Estimates, from a fitted model

ML-estimated energy gap [electron volts]:
Cs2PAgSe4 | 2.05
Ce2Cl6O19 | 4.41
Ca2GdV3H2O10 | 1.70
K2SnHgO4 | 2.93
S7SbTb3 | 1.97
Li2NiSn2.7Ge0.3S8 | 1.41
Mn0.98Cu0.02Se2 | 1.50
BaFeBO3F2 | 2.69
Ti0.94Pt0.06O2 | 2.96
Li0.96Na0.04V3O8 | 2.24
Sn0.28S0.31Pb0.72Se0.69 | 0.23
MnAu2Br6 | 1.65
NiBi2O4 | 2.48
Zn0.79Co0.21Ga2Se4 | 2.26
Nd0.96La0.04TiO3 | 0.42
CsCuSe2 | 1.25